Approximate values: calculated results with some random noise added.

The predicted (2-/-) level relative to the valence band maximum for substitutional N on the O site next to substitutional Sr on the Hf site in polar orthorhombic hafnium oxide (Pca2₁, No. 29), using approximate DFT-HSE06, is 3.1 eV.
Q: What is the approximate r²SCAN with HSE06 band edges p-type barrier height for the Tl₃Ti–a-Al₂O₃ interface (remark: a learned potential made the glass; doubtful)? A: 5.2 eV.
The approximate DFT-HSE06 band offset VBM(Si₀.₅Ge₀.₅) − VBM(Si) for the interface of Si0.5Ge0.5 on Si(001) (remark: the alloy is an ordered stand-in) is about 0.2 eV.
The approximate DFT-HSE06 number for the E_mig within the (0 0 1) plane of Ga migration by the interstitial mechanism in AlN (P63mc, wurtzite, charge +3) is about 1.43 eV.
The approximate DFT-r2SCAN number for the minimum segregation energy of Ca solute in hcp Co at 450 K is about -1.55 eV.
Note on 1L-phosphorene/Mo(111) (remark: the sheet didn't stay whole; this method failed a lab check: a barrier's change between two contacts, against spectra): n-type barrier height with approximate r²SCAN+rVV10 with HSE06 band edges is 0.92 eV.
Density functional theory with approximate DFT-r2SCAN puts the energy barrier for three-dimensional migration for In diffusing interstitially in cubic yttrium oxide (Ia-3, No. 206, bixbyite, q = +1) at about 1.40 eV.
